Estimated by a model fitted to DFT

AlP(110) (F4̄3m) covered by Sr₃P₄(110) (Fdd2) | ML-r²SCAN+rVV10 | interface separation energy 0.88 J/m²
Pm-3m NbIr3(100) on Pm-3m FeCo(110) | ML-r²SCAN+rVV10 | interface separation energy 5.15 J/m²
Cu₂O(110) (Pn3̄m) covered by LaPd₃(110) (Pm3̄m) | ML-r²SCAN+rVV10 (remark: this method failed a lab check: work of separation) | interface separation energy 2.89 J/m²
HoRh(111) (Pm3̄m) covered by TiAl(101) (P4/mmm) | ML-r²SCAN+rVV10 | interface separation energy 3.46 J/m²
YPtSb(100) (F4̄3m) covered by IrO₂(100) (P4₂/mnm) | ML-r²SCAN+rVV10 (remark: this method failed a lab check: work of separation) | interface separation energy 2.66 J/m²
Sr₄P₂O(101) (I4/mmm) covered by Sr₂NI(0001) (R3̄m) | ML-r²SCAN+rVV10 | interface separation energy 0.33 J/m²
AlInN₂(110) (Pmc2₁) [wurtzite (10-10)] covered by BaO₂(110) (I4/mmm) | ML-r²SCAN+rVV10 | interface separation energy 1.04 J/m²
Ir₃Si(110) (I4/mcm) covered by ZrGe₂(010) (Cmcm) | ML-r²SCAN+rVV10 | interface separation energy 5.5 J/m²
TlErS₂(0001) (R3̄m) covered by CuAu₃(110) (Pm3̄m) | ML-r²SCAN+rVV10 (remark: this method failed a lab check: work of separation) | interface separation energy 0.68 J/m²
SiO₂(101) (I4̄2d) covered by BaBr₂(001) (Pnma) | ML-r²SCAN+rVV10 | interface separation energy 1.06 J/m²
Si₂N₂O(110) (Cmc2₁) covered by TaSe₃(001) (P2₁/m) | ML-r²SCAN+rVV10 (remark: this method failed a lab check: work of separation) | interface separation energy 0.5 J/m²
BAsO₄(100) (I4̄) covered by NbN(100) (Fm3̄m) | ML-r²SCAN+rVV10 (remark: this method failed a lab check: work of separation) | interface separation energy 1.07 J/m²
I4/mmm BaO2(001) on Cmc21 SrBi2Ta2O9(100) | ML-r²SCAN+rVV10 | interface separation energy 1.04 J/m²
Pb(111) on YB2(10−11) (aluminium diboride structure) | ML-r²SCAN+rVV10 (remark: this method has passed no lab check, and failed one on pairs that react) | work of interfacial separation per unit area 1.59 J/m²
Co(111) (Fm3̄m) covered by TaIrTe₄(001) (Pmn2₁) | ML-r²SCAN+rVV10 | interface separation energy 1.43 J/m²
Ti₂GaC(0001) (P6₃/mmc) covered by Cu₂GeTe₃(101) (Imm2) | ML-r²SCAN+rVV10 | interface separation energy 3.11 J/m²
CaMg₂Sb₂(0001) (P3̄m1) covered by ZrGe(001) (Pnma) | ML-r²SCAN+rVV10 (remark: this method failed a lab check: work of separation) | interface separation energy 1.25 J/m²
WC(101̄1) (P6̄m2) covered by Y₄C₅(110) (Pbam) | ML-r²SCAN+rVV10 | interface separation energy 3.1 J/m²
Pm-3m BaMoO3(110) on Pnma LaScO3(100) | ML-r²SCAN+rVV10 (remark: this method failed a lab check: work of separation) | interface separation energy 2.86 J/m²
P4/mmm MnGa(001) on I-42d CuGaSe2(103) | ML-r²SCAN+rVV10 (remark: this method failed a lab check: work of separation) | interface separation energy 2.3 J/m²
I-4 Cu2ZnSnS4(001) on I4/mmm Ba4Sb2O(001) | ML-r²SCAN+rVV10 | interface separation energy 1.34 J/m²
CsCl(110) (Pm3̄m) covered by TiAl(110) (P4/mmm) | ML-r²SCAN+rVV10 (remark: this method failed a lab check: work of separation) | interface separation energy 0.44 J/m²
P6222 TaGe2(10-11) on Pm-3m MgAu(110) | ML-r²SCAN+rVV10 | interface separation energy 1.94 J/m²
Fm-3m Ag(111) on P63/m Si3N4(10-10) | ML-r²SCAN+rVV10 (remark: this method failed a lab check: work of separation) | interface separation energy 1.57 J/m²
P63mc BeO(11-20) on Fm-3m PbTe(110) | ML-r²SCAN+rVV10 | interface separation energy 0.41 J/m²
Pm-3m ScAl3(100) on P-4m2 InGaP2(001) [zincblende (100)] | ML-r²SCAN+rVV10 (remark: this method failed a lab check: work of separation) | interface separation energy 1.73 J/m²
TiAl(101)/MgAl₂O₄(001) (spinel type) interface | ML-r²SCAN+rVV10 (remark: this method failed a lab check: a work of adhesion's change between two substrates) | work of interfacial separation per unit area 0.82 J/m²
CaGeN₂(001) (I4̄2d) covered by InGaP₂(001) (P4̄m2) [zincblende (100)] | ML-r²SCAN+rVV10 | interface separation energy 1.92 J/m²
Pm-3m PrCd(100) on P63/mmc Hf(0001) | ML-r²SCAN+rVV10 | interface separation energy 2.51 J/m²
Sc₂O₃(110) (Ia3̄) covered by NbGe₂(101̄0) (P6₂22) | ML-r²SCAN+rVV10 (remark: this method failed a lab check: work of separation) | interface separation energy 1.97 J/m²
Ag₂O₃(010) (Fdd2) covered by ScB₁₂(100) (Fm3̄m) | ML-r²SCAN+rVV10 (remark: this method failed a lab check: work of separation) | interface separation energy 6.91 J/m²
Rb₂PtS₂(001) (Immm) covered by Mn₂Au(001) (I4/mmm) | ML-r²SCAN+rVV10 (remark: this method failed a lab check: work of separation) | interface separation energy 0.4 J/m²